Machine-learning estimates, not calculations

Q: What does ML-estimated r2SCAN+rVV10 give for Fd-3m Bi2Sn2O7(110) on Pnma YF3(010)?
A: The interface separation energy is 0.5 J m-2.